| formula | method | remark | material density [g/cc] |
|---|---|---|---|
| amorphous Zn67In18W15 oxide | ML-r2SCAN+rVV10 | a learned potential made the glass | 6.3 |
| amorphous Si64Hf20Al16 oxide | ML-r2SCAN+rVV10 | a learned potential made the glass | 3.6 |
| melt-quenched amorphous Sb0.43Te0.37Se0.2 | ML-r2SCAN+rVV10 | a learned potential made the glass | 5.7 |
| melt-quenched amorphous La0.52Hf0.18Zr0.17Si0.13O1.74 | ML-r2SCAN+rVV10 | a learned potential made the glass | 6.3 |
| melt-quenched amorphous SiZrOxNy (Si:Zr = 95:5, O:N = 40:60) | ML-r2SCAN+rVV10 | a learned potential made the glass | 3.0 |
| melt-quenched amorphous In0.62Ga0.21Mg0.17O1.415 | ML-r2SCAN+rVV10 | a learned potential made the glass | 6.1 |
| melt-quenched amorphous Ge0.2As0.43Se0.37 | ML-r2SCAN+rVV10 | a learned potential made the glass | 4.5 |
| melt-quenched amorphous Mg0.56Hf0.26Al0.18O1.35 | ML-r2SCAN+rVV10 | a learned potential made the glass | 5.3 |
| melt-quenched amorphous Pb0.66Ta0.19Zr0.15O1.435 | ML-r2SCAN+rVV10 | a learned potential made the glass | 7.8 |
| melt-quenched amorphous Zn0.7Ga0.21Sn0.09O1.195 | ML-r2SCAN+rVV10 | a learned potential made the glass | 5.6 |
| melt-quenched amorphous SiLaWOxNy (Si:La:W = 55:36:9, O:N = 68:32) | ML-r2SCAN+rVV10 | a learned potential made the glass | 4.8 |
| melt-quenched amorphous SiBMgOxNy (Si:B:Mg = 65:25:10, O:N = 44:56) | ML-r2SCAN+rVV10 | a learned potential made the glass | 2.6 |
| a-Fe0.72Co0.12Ag0.1Nb0.06 | ML-r2SCAN | a learned potential made the glass | 8.2 |
| amorphous As33Sc24Ga43 | ML-r2SCAN+rVV10 | a learned potential made the glass | 5.1 |
| melt-quenched amorphous Ge0.41As0.15Sb0.09Se0.35 | ML-r2SCAN+rVV10 | a learned potential made the glass | 5.0 |
| amorphous Zn59Sn30Si7Ga4 oxide | ML-r2SCAN+rVV10 | a learned potential made the glass | 5.8 |
| melt-quenched amorphous Hf0.61Si0.24B0.15O1.925 | ML-r2SCAN+rVV10 | a learned potential made the glass | 6.7 |
| melt-quenched amorphous La0.69Te0.31 | ML-r2SCAN+rVV10 | a learned potential made the glass | 6.2 |
| amorphous Si20S30Te34Se16 | ML-r2SCAN+rVV10 | a learned potential made the glass | 3.7 |
| amorphous In60Ga24Sn16 oxide | ML-r2SCAN+rVV10 | a learned potential made the glass | 6.5 |
| melt-quenched amorphous Ge0.69Al0.2Ga0.11O1.845 | ML-r2SCAN+rVV10 | a learned potential made the glass | 3.8 |
| a-Cu0.66Si0.34 | ML-r2SCAN | a learned potential made the glass | 6.7 |
| melt-quenched amorphous SiNbOxNy (Si:Nb = 96:4, O:N = 87:13) | ML-r2SCAN+rVV10 | a learned potential made the glass | 2.5 |
| melt-quenched amorphous Zr0.71Ba0.29O1.71 | ML-r2SCAN+rVV10 | a learned potential made the glass | 5.3 |